Rough figures, taken from calculations and perturbed at random.

According to approximate r²SCAN, the top of the highest hop in which the guest moves for silicon-vacancy-assisted migration of silicon-site oxygen in hexagonal carborundum (P6$_{3}$mc, 4H, net charge 0, unpaired electrons: 2) (remark: In r2SCAN the search met a form with two or more host atoms on other elements' sites, 5.6 eV under the path's top; The r2SCAN search in 96 sites also met a path whose top is at only about 6.6 eV; If the spin changes on the way, to 0 unpaired electrons, the barrier in r2SCAN could be as low as 5.44 eV; If the spin changes on the way, to 0 unpaired electrons, the barrier in HSE06 could be as low as 5.82 eV, or lower if opposite spins part; In r2SCAN, in the smaller cell, this record's own spin lies at only 6.23 eV at the highest saddle of the path with 0 unpaired electrons) equals 7.9 eV.
Approximate HSE puts the top of the highest hop in which the guest moves for Sn migration by the vacancy mechanism in MgO (Fm-3m, rock-salt, on Mg's site, paired with a vacancy of Mg, charge 0) at about 3.4 eV.
Note that the approximate HSE top of the highest hop in which the guest moves for oxygen-vacancy-assisted migration of oxygen-site sulfur in hexagonal beryllia (P6$_{3}$mc, wurtzite, net charge 0) (remark: At the highest saddle the closed shell isn't the lowest electronic state) is 4.60 eV.
Approximate HSE predicts the top of the highest hop in which the guest moves for calcium-vacancy-assisted migration of calcium-site tin in cubic calcium difluoride (Fm-3m, fluorite-type, net charge 0) to be 1.41 eV.
In this work, the top of the highest hop in which the guest moves for oxygen-vacancy-assisted migration of oxygen-site sulfur in monoclinic gallia (C2/m, β-phase, net charge 0) at the approximate r²SCAN level is 3.7 eV.
Note that the approximate r²SCAN top of the highest hop in which the guest moves for oxygen-vacancy-assisted migration of oxygen-site sulfur in tetragonal strontium titanium oxide (I4/mcm, tetragonal, doubly positive) is 0.47 eV.
